Output of a DFT surrogate

[ML-r2SCAN with HSE06's shift] non-crystalline Lu28.6Hf9.5O61.9 (remark: a learned potential made the glass; this method failed a lab check): estimated E_g (Tauc) = 5.26 eV
[ML-r2SCAN+rVV10 with HSE06 band edges] tin(100) in contact with yttrium orthoaluminate (001) (orthorhombic perovskite type): Φ_Bn = 3.44 eV
[ML-r2SCAN+rVV10] AlGaN2(010) [wurtzite (10-10)]/platinum dioxide (110) interface, coincidence cell 2 (remark: this method failed a lab check): interfacial work of separation = 2.04 J m-2
[ML-DFT (r2SCAN)] Ac2ClF5 (Immm), at 300 K: isotopically pure lattice thermal conductivity = 2.58 W/m-K